KPbFeF6 (Imma, no. 74) / ML-r2SCAN shifted to the HSE06 gap / threshold energy for direct absorption of 10 per micrometer: 4.58 eV
film of cubic gallium nitride (100) on tetragonal InGaAs2(100) [zincblende (110)] / ML-r2SCAN+rVV10 with HSE06 band edges / conduction band offset (film relative to the substrate): 0.84 eV
Mg3GeO (Pnma) / ML-r2SCAN+rVV10 and r2SCAN / wavenumber of the most intense infrared band: 370 1/cm
La3Au2Ni4 (C2/m) / ML-DFT (r2SCAN) / volume-specific absorption cross-section σ_abs/V of a small sphere in H₂O (400–700 nm): 16.0 μm²/μm³
K3TlBi2S6 (C2/m, no. 12), evaluated at temperature T = 300 K / ML-r2SCAN+rVV10 / Wigner coherence term as a percentage of total κL: 26.0
Ca2InGe (P21/m) / ML-DFT (r2SCAN) / lowest principal unscreened plasma frequency: 1.54 eV
interface of In0.5Ga0.5As0.9375Sb0.0625 with Al0.6875Ga0.3125As, (001) orientation, at the in-plane lattice constant of InP / ML-HSE06 + SOC / estimated band gap Eg of the first layer: 0.549 eV
DyMo4Al8 (P6/mmm, no. 191) / ML-DFT (r2SCAN) / Debye temperature (ΘD): 519 K